## CaAl₄O₇(110) with a cubic C(111) overlayer, lattice match 2
ML-r²SCAN+rVV10 with HSE06 band edges results
conduction-band offset (C minus CaAl₄O₇): 1.12 eV

## Pm-3m LaAlO3(110) on P63/mmc MoS2(0001)
ML-r²SCAN+rVV10 with HSE06 band edges results
conduction-band offset (LaAlO₃ minus MoS₂): 1.68 eV

## SrTiO₃(110) with an InGaAs₂(100) [zincblende (110)] overlayer
ML-r²SCAN+rVV10 with HSE06 band edges results
conduction-band offset (InGaAs₂ minus SrTiO₃): 0.27 eV

## Pa-3 PtP2(100) on P42/nmc Zn3P2(001)
ML-r²SCAN+rVV10 with HSE06 band edges results
conduction-band offset (PtP₂ minus Zn₃P₂): 0.27 eV